Surrogate-model predictions

[estimated r²SCAN+rVV10] Ti2N(210) (P42/mnm) on a TbMg(100) (Pm-3m) substrate: ideal work of separation = 2.81 J m⁻²
[estimated r²SCAN+rVV10] V3Sn(100) (Pm-3n) on a CoGa(111) (Pm-3m) substrate: ideal work of separation = 4.57 J m⁻²
[estimated r²SCAN+rVV10] P-6m2 LiPd(10-10) on R-3 CaSnO3(10-14) (remark: this method failed a lab check: work of separation): ideal work of separation = 1.64 J m⁻²
[estimated r²SCAN+rVV10] NdCd(100) (Pm-3m) on an Ir3Ge7(100) (Im-3m) substrate: ideal work of separation = 3.08 J m⁻²
[estimated r²SCAN+rVV10] CaP(10-10) (P-62m) on a BaTiO3(010) (Amm2) substrate: ideal work of separation = 1.29 J m⁻²
[estimated r²SCAN+rVV10] P63/mmc Ti(10-10) on Fm-3m CaS(100) (remark: this method failed a lab check: work of separation): ideal work of separation = 1.37 J m⁻²
[estimated r²SCAN+rVV10] Pm-3m YbPd(111) on Pm-3m Pd3Sn(111): ideal work of separation = 2.65 J m⁻²
[estimated r²SCAN+rVV10] TiW(111) (Fd-3m) [bcc (111)] on a MoO3(100) (Pnma) substrate (remark: this method failed a lab check: work of separation): ideal work of separation = 4.68 J m⁻²